perovskite CaSnO3(100) grown on InGaSb2(112) [zincblende (110)] / ML-r2SCAN+rVV10 with HSE06 band edges / valence band lineup (CaSnO3 measured from InGaSb2): -3.64 eV
NaI(100) grown on Si(111), fit 2 / ML-r2SCAN+rVV10 with HSE06 band edges / valence band lineup (NaI measured from Si): -2.46 eV
HgCdTe2(100) [zincblende (110)] grown on Ta3N5(110) / ML-r2SCAN+rVV10 with HSE06 band edges / valence band lineup (HgCdTe2 measured from Ta3N5): 1.15 eV
RbLaS2(0001) grown on trigonal SiO2(10-11), fit 2 / ML-r2SCAN+rVV10 with HSE06 band edges / valence band lineup (RbLaS2 measured from SiO2): 6.18 eV
ZnGeN2(010) grown on ZnGeAs2(100) / ML-r2SCAN+rVV10 with HSE06 band edges / valence band lineup (ZnGeN2 measured from ZnGeAs2): -1.68 eV
Fm-3m SrS(100) on F-43m InAs(110) / ML-r2SCAN+rVV10 with HSE06 band edges / valence band lineup (SrS measured from InAs): -1.22 eV
CaNb2O4(100) grown on Cu2WS4(001) / ML-r2SCAN+rVV10 with HSE06 band edges / valence band lineup (CaNb2O4 measured from Cu2WS4): 1.52 eV
triclinic HfZrO4(101) [baddeleyite (-101)] grown on ZrSe2(0001) / ML-r2SCAN+rVV10 with HSE06 band edges / valence band lineup (HfZrO4 measured from ZrSe2): -1.46 eV
RbLuS2(10-11) grown on BAsO4(100) / ML-r2SCAN+rVV10 with HSE06 band edges / valence band lineup (RbLuS2 measured from BAsO4): 4.92 eV
BiOI(001) grown on ZnIn2Se4(100) / ML-r2SCAN+rVV10 with HSE06 band edges / valence band lineup (BiOI measured from ZnIn2Se4): -0.11 eV
RbNdO2(0001) grown on Ga2AsP(100) [zincblende (110)] / ML-r2SCAN+rVV10 with HSE06 band edges (remark: 4f levels left out) / valence band lineup (RbNdO2 measured from Ga2AsP): 0.50 eV
B6P(01-12) grown on SrMg2As2(0001) / ML-r2SCAN+rVV10 with HSE06 band edges / valence band lineup (B6P measured from SrMg2As2): -0.47 eV
cubic HfO2(111) grown on BiGaO3(001) / ML-r2SCAN+rVV10 with HSE06 band edges / valence band lineup (HfO2 measured from BiGaO3): -0.71 eV
SrCaSn(101) grown on BaTiF6(01-12) / ML-r2SCAN+rVV10 with HSE06 band edges / valence band lineup (SrCaSn measured from BaTiF6): 5.91 eV
BaTe2(112) grown on Sb2Te2Se(0001) / ML-r2SCAN+rVV10 with HSE06 band edges / valence band lineup (BaTe2 measured from Sb2Te2Se): 0.46 eV
Ag2ZnSiO4(010) grown on ZrSiO4(100) / ML-r2SCAN+rVV10 with HSE06 band edges / valence band lineup (Ag2ZnSiO4 measured from ZrSiO4): 1.30 eV
SiC(110) [F-43m] grown on Bi2Te2Se(0001) / ML-r2SCAN+rVV10 with HSE06 band edges / valence band lineup (SiC measured from Bi2Te2Se): -0.61 eV
Cmc21 Zn2PN3(100) on P-3m1 Ge2As2Te5(0001) / ML-r2SCAN+rVV10 with HSE06 band edges / valence band lineup (Zn2PN3 measured from Ge2As2Te5): -0.79 eV
ε-GaSe(0001) grown on MgCl2(0001) / ML-r2SCAN+rVV10 with HSE06 band edges / valence band lineup (GaSe measured from MgCl2): 3.61 eV
ZnO(10-10) grown on CuGaTe2(110) / ML-r2SCAN+rVV10 with HSE06 band edges / valence band lineup (ZnO measured from CuGaTe2): -2.10 eV
LaOF(100) grown on SrGeTeO6(0001) / ML-r2SCAN+rVV10 with HSE06 band edges / valence band lineup (LaOF measured from SrGeTeO6): 1.19 eV
R-3 CaSnO3(0001) on R-3m Cs2O(0001) / ML-r2SCAN+rVV10 with HSE06 band edges / valence band lineup (CaSnO3 measured from Cs2O): -2.96 eV
SnTe(110) grown on BeF2(10-10) / ML-r2SCAN+rVV10 with HSE06 band edges / valence band lineup (SnTe measured from BeF2): 7.04 eV
Immm LiC(101) on P42/mnm SnO2(110) / ML-r2SCAN+rVV10 with HSE06 band edges / valence band lineup (LiC measured from SnO2): 0.70 eV
BaZnF4(010) grown on CaTiO3(010) / ML-r2SCAN+rVV10 with HSE06 band edges / valence band lineup (BaZnF4 measured from CaTiO3): -2.04 eV
MgGeO3(110) grown on BaTi2O5(10-1) / ML-r2SCAN+rVV10 with HSE06 band edges / valence band lineup (MgGeO3 measured from BaTi2O5): -0.74 eV
Fm-3m MgSe(100) on R-3c Al2O3(11-23) / ML-r2SCAN+rVV10 with HSE06 band edges / valence band lineup (MgSe measured from Al2O3): 3.07 eV
SnS2(0001) grown on AgCu2PS4(110) / ML-r2SCAN+rVV10 with HSE06 band edges / valence band lineup (SnS2 measured from AgCu2PS4): -1.46 eV
SrO(100) grown on BaSnO3(110) / ML-r2SCAN+rVV10 with HSE06 band edges / valence band lineup (SrO measured from BaSnO3): 1.82 eV
Mg2SiO4(101) grown on InGaAs2(001) [zincblende (100)], fit 3 / ML-r2SCAN+rVV10 with HSE06 band edges / valence band lineup (Mg2SiO4 measured from InGaAs2): -3.26 eV
WO3(001) grown on Sc2O3(100) / ML-r2SCAN+rVV10 with HSE06 band edges / valence band lineup (WO3 measured from Sc2O3): -0.48 eV
Ca2Pt3O8(0001) grown on Ag3PO4(100) / ML-r2SCAN+rVV10 with HSE06 band edges / valence band lineup (Ca2Pt3O8 measured from Ag3PO4): 0.17 eV